A fitted model's guesses for real and hypothetical materials:

formula, space group, system, functional, remark, result
ZrSiS–ML PtSe2 interface, -, -, ML-r2SCAN+rVV10 with HSE06 band edges, this method failed a lab check, electron barrier 0.83 eV
barium magnesium germanide BaMg5Ge2, "Immm, #71", (103) slab, ML-r²SCAN, -, work function 3.50 eV
Na5BSe5, "C2/m, #12", "neutral Se vacancy, selenium-rich environment", ML-r²SCAN, -, defect formation energy 0.65 eV
amorphous Nb0.69Zr0.22Al0.09Ox, -, -, ML-r²SCAN, a learned potential made the glass, static dielectric constant 21.3
silver beryllium aluminum telluride AgBeAlTe3, "Cm, #8", -, ML-r2SCAN+rVV10, -, mean electron mass 0.36 m_e
film of Mo2C(010) on hexagonal BN(0001), -, -, ML-r2SCAN+rVV10 with HSE06 band edges, this method failed a lab check, electron barrier 2.26 eV
RuGa/InAs(100) stack, -, -, ML-r²SCAN, -, interface energy 0.79 J/m²
Ga2GeSe, I-42d, Se on Ga's site, ML-HSE, further charges may be stable, transition level above valence band (0/-1) 0.51 eV
amorphous SiScOx (Si:Sc = 96:4), -, -, ML-r²SCAN, a learned potential made the glass, formation energy -2.94 eV/atom
SnNi2VTa3Gd, "P1, #1", (111) slab, ML-RPBE, -, adsorption energy of O by RPBE -2.47 eV
Al2AuFe2Cs3H12, "P-1, #2", -, ML-r2SCAN+rVV10, -, shear modulus 8.6 GPa
CdSc6ZrAs8O32, "I-42m, #121", "neutral O vacancy, oxygen-rich environment", ML-r²SCAN, -, defect formation energy 2.14 eV
MgBa3Ge2O8, "P-3, #147", "neutral Mg vacancy, magnesium-rich environment", ML-r²SCAN, -, defect formation energy 9.39 eV
bismuth aluminum oxide BiAlO4, "P2_1/c, #14", -, ML-HSE, -, predicted band gap 1.68 eV
amorphous Hf0.47Zr0.28Al0.25Ox, -, -, ML-r2SCAN+rVV10, a learned potential made the glass, formation energy -3.60 eV/atom
LuBO3, C2/c, -, ML-PBE0, without LO-TO splitting, top optical phonon 1182 cm-1
Ac2SeS2, "P-3m1, #164", -, ML-r2SCAN+rVV10, -, mean electron mass 0.60 m_e
ZrAuIn intermetallic, "F-43m, #216", In vacancy, ML-HSE, further charges may be stable, transition level above valence band (0/-1) 0.48 eV
amorphous Sr70Si24La6 oxynitride with 37% N, -, -, ML-r²SCAN, a learned potential made the glass, formation energy -2.22 eV/atom
"interface of InAlAs (25% In) with AlGaAs (68.75% Al), pseudomorphic on GaAs(001)", -, -, ML-HSE06 + spin-orbit coupling, this method failed a lab check, electron barrier from the first layer into the second 0.09 eV
amorphous Zr57N43 oxide, -, -, ML-r²SCAN, a learned potential made the glass, static dielectric constant 16.8
TiSi on amorphous Al2O3, -, -, ML-r²SCAN, a learned potential made the glass; this method failed a lab check, effective work function 3.86 eV
aluminum platinum antimonide Al2PtSb, "P4/mmm, #123", (111) slab, ML-RPBE, -, adsorption energy of H by RPBE -0.04 eV
amorphous Si91Y9 oxynitride with 12% N, -, -, ML-r²SCAN, a learned potential made the glass, formation energy -2.71 eV/atom
Ga2GeO4F2, "Pnma, #62", -, ML-r²SCAN, -, mean lattice thermal conductivity with one isotope of each element at 300 K by the Boltzmann equation in r2SCAN 12.6 W/(m K)
La6CoPdPt2 intermetallic, "R3, #146", (0001) slab, ML-r²SCAN, -, work function 2.70 eV
film of CrSb(0001) on rhombohedral BaTiO3(11-20), -, -, ML-r2SCAN+rVV10 with HSE06 band edges, this method failed a lab check, electron barrier 0.27 eV
"SiO2(100) (I-42d)/MgNb2O6(100), coincidence cell 2", -, -, ML-r2SCAN+rVV10, this method failed a lab check, work of separation 1.94 J/m²
FeCu7V8O28, "P1, #1", -, ML-r²SCAN, -, shear modulus 35.8 GPa
Au in Al at 450 K, -, -, ML-r²SCAN, -, free energy of segregation to grain boundaries -0.46 eV
Pb(111) on C(0001) (graphite structure), -, -, ML-r2SCAN+rVV10, this method failed a lab check, work of separation 0.37 J/m²
sodium hafnium oxide Na2HfO4, "Pbca, #61", "neutral O vacancy, oxygen-rich environment", ML-r2SCAN+U, -, defect formation energy 1.03 eV